Calculated results with some random noise added

monoclinic HfO2 (P21/c), Nb on Hf's site next to a vacancy of Hf by approximate HSE06 (remark: the host may rearrange around Nb_Hf–v_Hf(+1); Nb_Hf–v_Hf can rearrange into a lower defect) -> (+1/−3) CTL below the CBM 3.45 eV
GaN, aluminum–vacancy complex (Al<sub>Ga</sub>–V<sub>Ga</sub>) by approximate HSE06 -> binding energy of the complex for Al<sub>Ga</sub><sup>×</sup> + V<sub>Ga</sub>′′ ⇌ (Al<sub>Ga</sub>-V<sub>Ga</sub>)′′ (positive if bound) -0.21 eV
4H-SiC (P63mc), O on C's site next to P on Si's site by approximate HSE06 -> binding energy of the complex for O<sub>C</sub><sup>×</sup> + P<sub>Si</sub><sup>•</sup> ⇌ (O<sub>C</sub>-P<sub>Si</sub>)<sup>•</sup> (positive if bound) 1.39 eV